# Machine-learning estimates for real and hypothetical materials (not calculations)

We ran ML-r2SCAN+rVV10 on PaSiTe(202̄1) (P3̄m1) and found that its electron work function is 4.38 eV.
When the Ga₀.₈₁₂₅Al₀.₁₈₇₅P/Al₀.₇₅In₀.₂₅P interface, pseudomorphic on Al₀.₁₂₅Ga₀.₈₇₅P(110) is calculated with ML-HSE06+SOC (remark: this method failed a lab check), the valence-band offset (Al₀.₁₈₇₅Ga₀.₈₁₂₅P minus In₀.₂₅Al₀.₇₅P) is 0.13 eV.
When tetragonal PtS(112) covered by 3C-Ag(100) is calculated with ML-r2SCAN+rVV10 with HSE06 band edges (remark: this method failed a lab check), the n-type barrier height is 0.84 eV.
When MnY₂Te₄ in bilayer form is calculated with ML-r2SCAN+rVV10 (remark: this method failed a lab check), the reversible work of separation per unit interface area is 0.279 J/m^2.
When a (001)-oriented surface of lithium molybdenum sulfide LiMoS₂ (C2/c) is calculated with ML-r²SCAN, the specific surface energy is 0.64 J/m^2.
We ran ML-r²SCAN on the lithium potassium osmium oxide LiK₃Os₂O₆ (C2/m) (remark: without LO-TO splitting) and found that its highest optical phonon frequency at Γ is 701 cm^-1.
When amorphous Te43Nb41Ta16 oxide is calculated with ML-r²SCAN (remark: a learned potential made the glass), the ε(0) is 24.2.
We ran ML-HSE06 on AgBS₂ (I4̄2d) and found that its high-frequency dielectric constant is 6.59.
When the titanium gallium silicide TiGaSi (Cmcm) is calculated with ML-r²SCAN, the predicted electronic band gap is 0.00 eV.
When intermetallic ZrPd₆Cu (P4/mmm) is calculated with ML-r²SCAN (remark: without LO-TO splitting), the highest optical phonon frequency at Γ is 231 cm^-1.
We ran ML-DD-RSH-CAM on a Sn atom occupying a Mg lattice site (Sn_Mg) in Mg₂Cd₂TeSe₃ (C2) (remark: further charges may be stable) and found that its (0/−1) acceptor level above the valence band is 2.95 eV.
We ran an ML model of the study of a defect (r2SCAN+rVV10, against HSE06's band edges) on an interstitial H atom (Hᵢ) in Hf₃As₂Se₉ (P31m) (remark: further charges may be stable) and found that its defect formation energy for a midgap Fermi level, minimized over the allowed atomic chemical potentials is 1.23 eV.
When Na solute in Pd at 450 K is calculated with ML-r²SCAN, the segregation free energy at grain boundaries (ΔF_seg) is -0.28 eV.
When intermetallic Hf₃Zr₃Sn₂ (Pmmm) is calculated with ML-r²SCAN, the bulk modulus K is 110 GPa.
We ran ML-r2SCAN+rVV10 with HSE06 band edges on hexagonal CuScO₂(112̄0) deposited on monoclinic MgGeO₃(110) and found that its valence-band offset (CuScO₂ minus MgGeO₃) is 2.60 eV.
We ran ML-r2SCAN+rVV10 on trigonal HfSe₂(0001) deposited on monoclinic HfZrO₄(102̄) [ferroelectric hafnia (210)] (remark: this method failed a lab check) and found that its work of separation (WoS) is 0.45 J/m^2.
We ran ML-r2SCAN+rVV10 on a-Ta₀.₄₈P₀.₃₄Al₀.₁₈O₂.₃₂ (remark: a learned potential made the glass) and found that its Young's modulus of elasticity is 72 GPa.
We ran ML-r2SCAN+D4 on Sb₃AsS₆ (R3m) and found that its bulk modulus K is 30.7 GPa.
We ran ML-r²SCAN on the (130) surface of ScMgGeAs (Cmcm) and found that its specific surface energy is 0.66 J/m^2.
We ran ML-r²SCAN on a dilute Ge impurity in face-centered cubic Pt and found that its solution energy relative to the elemental solute is -0.72 eV.
We ran ML-r²SCAN on Pd solute in Ir at 550 K and found that its segregation free energy at grain boundaries (ΔF_seg) is -0.34 eV.
We ran ML-r2SCAN with HSE06's shift on a-Sb–Se (30 at.% Sb and 70 at.% Se) (remark: a learned potential made the glass; this method failed a lab check) and found that its predicted optical band gap Eg from the Tauc plot is 1.21 eV.
When the LaScO₃/BaSn₀.₅Zr₀.₅O₃ interface, pseudomorphic on PbHf₀.₂₅Sn₀.₇₅O₃(001) is calculated with an ML model of a dielectric-dependent hybrid+SOC (remark: this method failed a lab check), the conduction-band offset (BaZr₀.₅Sn₀.₅O₃ minus LaScO₃) is 0.07 eV.
We ran ML-r2SCAN with HSE06 band edges on La on Ba's site in BaSrAg2Te2F2 (P4mm) (in the growth that favours it most) (remark: further charges may be stable) and found that its energy of defect formation with the Fermi level at the gap centre is 0.69 eV.